{"formula": "V3Sn in contact with AlN (0001)", "xc": "ML-r2SCAN with HSE06 band edges", "remark": "this method failed a lab check", "n-type barrier height [eV]": 2.2}
{"formula": "In4As3P", "sg": "Pmm2", "case": "Y on As's site, in the growth that favours it most", "xc": "ML-r2SCAN+rVV10 with HSE06 band edges", "remark": "further charges may be stable", "formation energy for E_F in the middle of the band gap [eV]": 2.9}
{"formula": "La4Te2Cl3", "sg": "P-3m1", "xc": "ML-r2SCAN+rVV10", "predicted E_g [eV]": 0.0}
{"formula": "Rh4Co2Mn3", "sg": "C2/m", "xc": "ML-r²SCAN", "plasma energy [eV]": 3.1}
{"formula": "Ta2InCaO6", "sg": "Fm-3m", "xc": "ML-r²SCAN", "bulk modulus B [GPa]": 189}
{"formula": "Sn2AlSe3", "sg": "P-6m2", "xc": "ML-r²SCAN", "bulk resistivity at room temperature [μΩ·cm]": 53}
{"formula": "W3In4", "sg": "I4/mmm", "case": "(110) surface", "xc": "ML-r²SCAN", "vacuum work function [eV]": 4.3}
{"formula": "Pd2Gd7LaO14", "sg": "R3", "xc": "ML-r²SCAN", "electronic contribution to the dielectric constant from r2SCAN": 5.1}
{"formula": "NaBaScB2O6", "sg": "R-3", "xc": "ML-r²SCAN", "ε_∞": 3.2}
{"formula": "GaAs0.625P0.1875Sb0.1875/In0.6875Ga0.3125P on InP(001)", "xc": "ML-HSE06 + spin-orbit coupling", "remark": "this method failed a lab check", "ΔE_v (GaAs0.625P0.1875Sb0.1875 relative to In0.6875Ga0.3125P) [eV]": 0.6}
{"formula": "glassy Si26.8B6.9K4.6O52.4N9.3", "xc": "ML-r2SCAN+rVV10", "remark": "a learned potential made the glass", "energy of formation [eV per atom]": -2.5}
{"formula": "film of tetragonal AgInS2 (110) on tetragonal SrWO4 (101)", "xc": "ML-r2SCAN+rVV10", "remark": "this method failed a lab check", "work of separation [J/m^2]": 0.6}
{"formula": "Ge3Ir4In", "sg": "R-3m", "xc": "ML-r²SCAN", "elastic shear modulus [GPa]": 49}
{"formula": "C2H6N4O4NbNa", "sg": "Fdd2", "case": "at 300 K", "xc": "ML-r2SCAN+rVV10", "isotopically pure lattice thermal conductivity [W/(m·K)]": 1.3}
{"formula": "Fe2Tl7BaN9", "sg": "Fm-3c", "xc": "ML-r²SCAN", "predicted E_g [eV]": 0.0}
{"formula": "TiB in contact with AlN (000-1)", "xc": "ML-r2SCAN with HSE06 band edges", "remark": "this method failed a lab check", "n-type barrier height [eV]": 1.0}